{"formula": "amorphous La–Ga–O (24 at.% La, 16 at.% Ga and 60 at.% O)", "xc": "ML-DFT-HSE06", "remark": "a learned potential made the glass", "predicted gap with tail states [eV]": 4.7}
{"formula": "a-HfO2 covered by LuTa, with 7 interfacial O atoms per nm²", "xc": "ML-DFT-r2SCAN", "remark": "a learned potential made the glass; this method failed a lab check", "effective work function [eV]": 3.3}
{"formula": "Ir2Si/diamond(111) interface", "xc": "ML-r2SCAN with HSE06 band edges", "remark": "this method failed a lab check", "electron barrier [eV]": 4.6}
{"formula": "NbV3N", "sg": "Pnma", "case": "(103) surface", "xc": "ML-DFT-PBEsol", "work function [eV]": 4.0}
{"formula": "monolayer α-In2Se3 (tetrahedral In down) on TiC(100)", "xc": "ML-r2SCAN+rVV10 with HSE06 band edges", "remark": "this method failed a lab check", "electron barrier [eV]": 0.6}
{"formula": "Mn2InSbO6", "sg": "P1, #1", "xc": "ML-r2SCAN+U and HSE06", "static dielectric constant": 13}
{"formula": "amorphous GeSiSe (atomic ratio Ge:Si:Se = 20:11:69)", "xc": "ML-r2SCAN+D3", "remark": "a learned potential made the glass", "formation energy [eV/atom]": -0.2}
{"formula": "RbGeAsSe7", "sg": "Pbam", "xc": "ML-DFT-HSE06", "electronic permittivity": 5.7}
{"formula": "junction between In0.1875Al0.375Ga0.4375As and In0.5625Al0.4375As0.75Sb0.25 on a (001) In0.4375Ga0.5625Sb substrate", "xc": "ML-HSE06 + spin-orbit coupling", "remark": "this method failed a lab check", "hole barrier from the first layer into the second [eV]": 0.1}
{"formula": "Ta4Ti16Pd3Rh", "sg": "R-3m, #166", "xc": "ML-DFT-r2SCAN", "formation energy [eV per atom]": -0.2}
{"formula": "Fm-3m TiN(100) on F-43m InP(110)", "xc": "ML-r2SCAN+rVV10 with HSE06 band edges", "remark": "this method failed a lab check", "electron barrier [eV]": 0.4}
{"formula": "Li3In2Fe3Se8", "sg": "P1", "xc": "ML-GW (G0W0@r2SCAN)", "predicted band gap [eV]": 1.3}
{"formula": "Li2AlV3S8", "sg": "P-1", "case": "(2-10) surface", "xc": "ML-DFT-r2SCAN", "adsorption energy of O by r2SCAN [eV]": 0.8}
{"formula": "C10H12F6NO2P", "sg": "P-1", "case": "(01-1) surface, from the bulk band edges", "xc": "ML-r2SCAN+rVV10", "ionization energy [eV]": 6.4}
{"formula": "MnPdAu", "sg": "Cm, #8", "xc": "ML-DFT-r2SCAN", "shear modulus [GPa]": 49}
{"formula": "Sr7Mg2Al2CrN9", "sg": "P-1", "xc": "ML-DFT-r2SCAN", "mean lattice thermal conductivity with one isotope of each element at 300 K by the Boltzmann equation in r2SCAN [W/(m K)]": 4}
{"formula": "As3SeC3", "sg": "P21/m", "case": "(100) surface", "xc": "ML-r2SCAN+rVV10", "work function [eV]": 4.8}
{"formula": "Rb2W2O7", "sg": "P21, #4", "case": "calculated at 300 K", "xc": "ML-DFT-r2SCAN", "isotopically pure lattice thermal conductivity [W/(m K)]": 1.1}
{"formula": "amorphous Ta–In–Hf–Sn–O (12.5 at.% Ta, 10.6 at.% In, 5.9 at.% Hf, 4 at.% Sn and 67 at.% O)", "xc": "ML-DFT-r2SCAN", "remark": "a learned potential made the glass", "static dielectric constant": 17}
{"formula": "Chevrel-phase Mo3Te4(10-11) slab", "xc": "ML-RPBE", "adsorption energy of H by RPBE [eV]": 0.2}
{"formula": "Ba2Ti6Be3Ni11Ag", "sg": "P-4m2, #115", "xc": "ML-DFT-r2SCAN", "plasma frequency [eV]": 3.0}
{"formula": "NaNb5As(112) slab", "sg": "P4/mmm, #123", "xc": "ML-DFT-r2SCAN", "work function [eV]": 3.7}
{"formula": "Sc2VRh5Tc2(311) slab", "sg": "P4/mbm, #127", "xc": "ML-DFT-r2SCAN", "adsorption energy of CO by r2SCAN [eV]": -2.5}
{"formula": "Ir", "sg": "Fm-3m, #225", "case": "dilute limit of Ga doping", "xc": "ML-DFT-r2SCAN", "heat of solution from its element [eV]": -0.5}
{"formula": "La9CdIn2N3", "sg": "P63mc, #186", "xc": "ML-DFT-r2SCAN", "predicted band gap [eV]": 0.0}
{"formula": "In0.3125Ga0.6875P/Al0.6875Ga0.3125As0.625Sb0.375 on GaP(110)", "xc": "ML-HSE06 + spin-orbit coupling", "remark": "this method failed a lab check", "electron barrier from the first layer into the second [eV]": -0.4}
{"formula": "Y0.5Bi0.5Ga0.25Lu0.75O3/AgTa0.25Nb0.75O3 on PbSnO3(001)", "xc": "an ML model of a dielectric-dependent hybrid + spin-orbit coupling", "remark": "this method failed a lab check", "hole barrier from the first layer into the second [eV]": 0.2}
{"formula": "La10GaNi7", "sg": "P-6m2, #187", "case": "La_i diffusion, path: the easiest", "xc": "ML-r2SCAN on a learned potential's paths", "migration barrier [eV]": 0.4}
{"formula": "Bi2Ti2O7", "sg": "P21/c", "case": "(010) surface, from the bulk band edges", "xc": "ML-DFT-r2SCAN", "ionization energy [eV]": 6.5}
{"formula": "γ′-Cu3Al(100) on a rock-salt MgO(100) substrate", "xc": "ML-r2SCAN+rVV10", "remark": "this method failed a lab check", "work of separation [J/m²]": 0.8}
{"formula": "Li3SbS4", "sg": "Pmn21, #31", "xc": "ML-r2SCAN+rVV10", "hole mass [m_e]": 1.9}
{"formula": "amorphous Sn0.6Ba0.4O1.6 on 4H-SiC", "xc": "ML-r2SCAN with hybrid band edges", "remark": "a learned potential made the glass; this method failed a lab check", "electron barrier [eV]": -1.3}